A fitted model's guesses for real and hypothetical materials (not calculations)

AlInTe<sub>3</sub> (Cm) by ML-r²SCAN => K<sub>0</sub> 23 GPa
Rh<sub>5</sub>Pd<sub>3</sub>In<sub>3</sub>V<sub>12</sub>Mn<sub>5</sub> (P6<sub>3</sub>/mmc) by ML-r²SCAN => K<sub>0</sub> 143 GPa